Surrogate-model predictions

Compound  Symmetry  System  Method  Remark  Result
monoclinic HfO2  -  Te on the O site neighboring Ti on the Hf site  estimated HSE  -  complex binding energy (positive means attraction) for (Te_O–Ti_Hf)^+6 from Te_O^+6 + Ti_Hf^0 1.32 eV
monoclinic ZrO2  No. 14  F on the O site neighboring Li on the Zr site  surrogate HSE  shallow levels aren't counted  ε(+1/+2) − E_v 0.44 eV
corundum (Al2O3)  -  interstitial K atom neighboring an interstitial Ni atom  ML-predicted HSE  -  complex binding energy (positive means attraction) for (K_i–Ni_i)^-1 from K_i^-1 + Ni_i^0 1.08 eV
alpha-GaN  -  interstitial Be atom neighboring an interstitial Be atom  ML-estimated HSE  -  complex binding energy (positive means attraction) for (Be_i–Be_i)^+1 from Be_i^+2 + Be_i^+2 + 3 e⁻ -0.05 eV
4H-SiC  -  Mg on the C site neighboring an interstitial Fe atom  ML-estimated HSE  -  complex binding energy (positive means attraction) for (Mg_C–Fe_i)^+2 from Mg_C^+1 + Fe_i^+1 1.38 eV